Approximate values: calculated results with some random noise added.

System: trigonal SiO₂(101̄0) covered by monoclinic Ca₃V₂O₈(100); functional: approximate r²SCAN+rVV10 with HSE06 band edges; E_c(Ca₃V₂O₈) - E_c(SiO₂): about -1.6 eV.
The table lists the approximate r²SCAN+rVV10 with HSE06 band edges E_c(BaTiO₃) - E_c(La₂Zr₂O₇) for pyrochlore La₂Zr₂O₇(110) covered by rhombohedral BaTiO₃(112̄0) as about -2.0 eV.
For antifluorite Mg₂Si(110) covered by tetragonal AgInSe₂(101), approximate r²SCAN+rVV10 with HSE06 band edges gives the E_c(AgInSe₂) - E_c(Mg₂Si) as about -0.29 eV.
The E_c(Ca₃PN) - E_c(TlSbTe₂) obtained with approximate r²SCAN+rVV10 with HSE06 band edges for rhombohedral TlSbTe₂(101̄4) covered by cubic antiperovskite Ca₃PN(110) is 1.90 eV.
The E_c(SiC₂N₄) - E_c(ZnSnP₂) obtained with approximate r²SCAN+rVV10 with HSE06 band edges for tetragonal ZnSnP₂(110) covered by cubic SiC₂N₄(110) is about 2.5 eV.
System: tetragonal RbN₃(001) covered by monoclinic HfSe₃(001); functional: approximate r²SCAN+rVV10 with HSE06 band edges; E_c(HfSe₃) - E_c(RbN₃): -4.43 eV.
The approximate r²SCAN+rVV10 with HSE06 band edges functional places the E_c(Cu₃TaS₄) - E_c(Sr₃P₄) for P-43m Cu3TaS4(110) on Fdd2 Sr3P4(010) at 0.02 eV.
